Machine-learning estimates for possibly hypothetical materials (not calculations)

1. a-Te₀.₅₂Sb₀.₂₇As₀.₂₁: ML-r²SCAN+rVV10 (remark: a learned potential made the glass) Young's modulus (Y) 21.3 GPa
2. TiNb2Cu2Mo4O21 (R3c): ML-r2SCAN bulk modulus B 69 GPa
3. Cu₅V₂O₁₀ (copper vanadium oxide) (P3̄m1): ML-r²SCAN+U estimated E_gap 1.41 eV
4. Cd₄Sc₁₂Mg₁₂Gd₃EuO₄₀ (Cm): ML-r2SCAN (remark: without LO-TO splitting) highest-frequency Γ mode without LO–TO splitting 659 cm^-1